Estimates for ideal, clean interfaces

| crystal | theory | remark | work of separation W_sep [J m-2] |
|---|---|---|---|
| tetragonal AgLaOS(001)/hexagonal WSe2(0001) | estimated r2SCAN+rVV10 | - | 0.75 |
| anatase-type TiO2(001) with a Cu(111) overlayer | estimated r2SCAN+rVV10 | this method failed a lab check: a work of adhesion's change between two substrates | 1.07 |
| hexagonal TaB2(10-11)/cubic HoMg(110) | estimated r2SCAN+rVV10 | - | 2.86 |
| cubic HfB12(111)/hexagonal Mg(0001) | estimated r2SCAN+rVV10 | - | 4.06 |
| P-3m1 Ag2F(10-10) on P-6m2 TaN(11-20) | estimated r2SCAN+rVV10 | - | 2.82 |
| hexagonal InN(0001)B/orthorhombic KAuO2(011) | estimated r2SCAN+rVV10 | - | 0.84 |
| Mg(0001) on Ti-ended Ti2SC(0001) (211 MAX structure) | estimated r2SCAN+rVV10 | this method has passed no lab check, and failed one on pairs that react | 2.58 |
| KCl(110) with a Ce(001) overlayer | estimated r2SCAN+rVV10 | this method failed a lab check: a work of adhesion's change between two substrates | 0.53 |
| cubic PbTe(111)/rhombohedral RbTbS2(10-14) | estimated r2SCAN+rVV10 | - | 0.42 |
| cubic Co2MnSi(110)/tetragonal LaCuOS(102) | estimated r2SCAN+rVV10 | this method failed a lab check: work of separation | 1.54 |
| cubic ScAl3(110)/orthorhombic LiC(101) | estimated r2SCAN+rVV10 | this method failed a lab check: work of separation | 0.88 |
| rhombohedral PdCoO2(01-12)/tetragonal ZrSiS(001) | estimated r2SCAN+rVV10 | - | 0.74 |
| cubic ThTe(110)/cubic Co2FeGa(100) | estimated r2SCAN+rVV10 | - | 2.97 |
| P42/mnm CrO2(100) on Fm-3m ErSb(100) | estimated r2SCAN+rVV10 | - | 2.23 |
| cubic RuS2(100)/orthorhombic RuGa2(001) | estimated r2SCAN+rVV10 | - | 1.91 |
| cubic Li(100)/tetragonal Nb3Si(100) | estimated r2SCAN+rVV10 | - | 2.02 |
| tetragonal Cu2CdSnTe4(101)/orthorhombic FeP2(001) | estimated r2SCAN+rVV10 | - | 1.42 |
| tetragonal NbPd3(112)/rhombohedral RbNdS2(10-14) | estimated r2SCAN+rVV10 | this method failed a lab check: work of separation | 1.16 |
| rhombohedral CsICl2(01-12)/trigonal SnS2(0001) | estimated r2SCAN+rVV10 | - | 0.14 |
| P63/mmc Tb(10-11) on R-3m LiPb(10-11) | estimated r2SCAN+rVV10 | - | 2.16 |
| P4/nmm CuMnAs(100) on P6/mmm YCo5(0001) | estimated r2SCAN+rVV10 | - | 3.36 |
| W(110) [Im-3m]/rhombohedral KNdS2(10-14) | estimated r2SCAN+rVV10 | this method failed a lab check: work of separation | 1.34 |
| orthorhombic MoGe2(001)/monoclinic Zn2V2O7(021) | estimated r2SCAN+rVV10 | this method failed a lab check: work of separation | 1.79 |
| tetragonal AlInAs2(100) [zincblende (110)]/cubic RuSi(110) | estimated r2SCAN+rVV10 | - | 2.04 |
| hexagonal Co(0001)/tetragonal SrAu2O4(112) | estimated r2SCAN+rVV10 | this method failed a lab check: work of separation | 2.85 |
| cubic Co(111)/hexagonal CuS(0001) | estimated r2SCAN+rVV10 | - | 2.82 |
| cubic Pt(100)/orthorhombic SrBi2Ta2O9(100) | estimated r2SCAN+rVV10 | this method failed a lab check: work of separation | 1.61 |
| Pm-3m Cu3Au(110) on Imm2 Cu2SnTe3(010) | estimated r2SCAN+rVV10 | - | 1.34 |
| cubic Li(110)/rhombohedral BaGeF6(11-20) | estimated r2SCAN+rVV10 | this method failed a lab check: work of separation | 2.26 |
| Fm-3m LaH2(111) on P21/m Nb2Se3(10-1) | estimated r2SCAN+rVV10 | - | 1.49 |
| Hf-terminated SrHfO3(010) with a CuAu(101) overlayer | estimated r2SCAN+rVV10 | this method failed a lab check: a work of adhesion's change between two substrates | 1.11 |
| rhombohedral Sb2Te3(0001)/hexagonal CdS(0001)A | estimated r2SCAN+rVV10 | - | 0.24 |